Surrogate-model predictions

crystal, functional, remark, result
Fm-3m Na2O (111) with a R-3 Pd20Te7 (11-20) overlayer, ML-predicted r²SCAN+rVV10, this method failed a lab check: work of separation, work per unit area to separate the interface into two free surfaces 0.74 J m⁻²
R-3m YOF (0001) with a Pm-3m LaSn3 (111) overlayer, ML-predicted r²SCAN+rVV10, this method failed a lab check: work of separation, work per unit area to separate the interface into two free surfaces 0.5 J m⁻²
C2/c BiVO4 (010) with an I41/a CaZnF4 (001) overlayer, ML-predicted r²SCAN+rVV10, -, work per unit area to separate the interface into two free surfaces 1.3 J m⁻²
Pnma IrGe (001) with a Fm-3m Pt (100) overlayer, ML-predicted r²SCAN+rVV10, -, work per unit area to separate the interface into two free surfaces 3.78 J m⁻²
F-43m InP (111)A with a Fm-3m Li2Te (111) overlayer, ML-predicted r²SCAN+rVV10, -, work per unit area to separate the interface into two free surfaces 0.66 J m⁻²
P6/mmm TaB2(10-11) on I41/amd Mo2N(100), ML-predicted r²SCAN+rVV10, -, work per unit area to separate the interface into two free surfaces 3.11 J m⁻²
Cmcm Fe3Al2Si4 (010) with a Pm-3m Sr3SnO (110) overlayer, ML-predicted r²SCAN+rVV10, -, work per unit area to separate the interface into two free surfaces 1.39 J m⁻²
Fm-3m Li2Se (111) with a Fm-3m Ni (110) overlayer, ML-predicted r²SCAN+rVV10, this method failed a lab check: work of separation, work per unit area to separate the interface into two free surfaces 1.16 J m⁻²
I4/mmm Sr3Ti2O7(001) on P4/mmm Ca3BN3(110), ML-predicted r²SCAN+rVV10, -, work per unit area to separate the interface into two free surfaces 0.69 J m⁻²
Fm-3m TiN (100) with an I4/mmm Gd2BiO2 (001) overlayer, ML-predicted r²SCAN+rVV10, -, work per unit area to separate the interface into two free surfaces 2.03 J m⁻²
P4/mbm Mo3B2 (201) with a P4/mmm Sr2Nb5O9 (001) overlayer, ML-predicted r²SCAN+rVV10, -, work per unit area to separate the interface into two free surfaces 1.75 J m⁻²
Pnma SrV2O6 (100) with a R-3m Bi4Se3 (0001) overlayer, ML-predicted r²SCAN+rVV10, this method failed a lab check: work of separation, work per unit area to separate the interface into two free surfaces 0.32 J m⁻²
Pm-3m BaSnO3 (100) with a F-43m GaAs (110) overlayer, ML-predicted r²SCAN+rVV10, -, work per unit area to separate the interface into two free surfaces 1.03 J m⁻²
Fm-3m Ar (111) with an I-42d CuGaS2 (101) overlayer, ML-predicted r²SCAN+rVV10, -, work per unit area to separate the interface into two free surfaces 0.15 J m⁻²
Pm-3m FeRh (110) with a Fm-3m ThP (100) overlayer, ML-predicted r²SCAN+rVV10, -, work per unit area to separate the interface into two free surfaces 2.32 J m⁻²
Sr (001)/X1 oxyorthosilicate-type La2SiO5 (−101) interface, ML-predicted r²SCAN+rVV10, this method failed a lab check: a work of adhesion's change between two substrates, reversible work per unit area to separate the interface into two free surfaces 0.67 J m⁻²
P4132 Nb3Al2C (110) with a P63/mmc PtSb (10-11) overlayer, ML-predicted r²SCAN+rVV10, -, work per unit area to separate the interface into two free surfaces 3.54 J m⁻²
P63/mmc Ti2InN (0001) with a Pm-3m Ni3Ge (100) overlayer, ML-predicted r²SCAN+rVV10, -, work per unit area to separate the interface into two free surfaces 5.69 J m⁻²
Pt3Sn (111)/fluorite-type CeO2 (110) interface, ML-predicted r²SCAN+rVV10, this method failed a lab check: a work of adhesion's change between two substrates, reversible work per unit area to separate the interface into two free surfaces 1.11 J m⁻²
Rh (111)/fluorite-type NiSi2 (110) interface, ML-predicted r²SCAN+rVV10, "this method has passed no lab check, and failed one on pairs that react", reversible work per unit area to separate the interface into two free surfaces 4.55 J m⁻²
Pm-3m NbIr3(110) on P6/mmm YSi2(10-11), ML-predicted r²SCAN+rVV10, -, work per unit area to separate the interface into two free surfaces 4.29 J m⁻²
Fd-3m Si (110) with a Fd-3m ZrMo2 (111) overlayer, ML-predicted r²SCAN+rVV10, this method failed a lab check: work of separation, work per unit area to separate the interface into two free surfaces 4.28 J m⁻²
Pnnm OsAs2 (101) with a P4/mmm CoPt (001) overlayer, ML-predicted r²SCAN+rVV10, this method failed a lab check: work of separation, work per unit area to separate the interface into two free surfaces 3.24 J m⁻²
F-43m SiC (110) with a P63/mmc MnBi (10-10) overlayer, ML-predicted r²SCAN+rVV10, this method failed a lab check: work of separation, work per unit area to separate the interface into two free surfaces 1.9 J m⁻²
P42/mnm MgF2(101) on Pmn21 Cu3AsS4(010), ML-predicted r²SCAN+rVV10, -, work per unit area to separate the interface into two free surfaces 0.26 J m⁻²
Fm-3m Au (100) with a P6/mmm NdGa2 (10-12) overlayer, ML-predicted r²SCAN+rVV10, -, work per unit area to separate the interface into two free surfaces 2.72 J m⁻²
P-62m Pd2Si (11-21) with a P4/mmm TaRu (110) overlayer, ML-predicted r²SCAN+rVV10, -, work per unit area to separate the interface into two free surfaces 4.05 J m⁻²
Fm-3m Rb2PtCl6 (100) with a Fm-3m Cs2ZrCl6 (100) overlayer, ML-predicted r²SCAN+rVV10, -, work per unit area to separate the interface into two free surfaces 0.29 J m⁻²
R-3 Pd20Te7(01-12) on P63/mmc RhTe(10-10), ML-predicted r²SCAN+rVV10, -, work per unit area to separate the interface into two free surfaces 1.47 J m⁻²
Pnma LaBO3 (011) with a Fm-3m K2SiF6 (111) overlayer, ML-predicted r²SCAN+rVV10, -, work per unit area to separate the interface into two free surfaces 0.68 J m⁻²
P4/nmm Bi2OS2(001) on I41/amd In2S3(001), ML-predicted r²SCAN+rVV10, -, work per unit area to separate the interface into two free surfaces 0.59 J m⁻²
F-43m GaSb (110) with an I4/mcm Mo5Ge3 (101) overlayer, ML-predicted r²SCAN+rVV10, this method failed a lab check: work of separation, work per unit area to separate the interface into two free surfaces 1.94 J m⁻²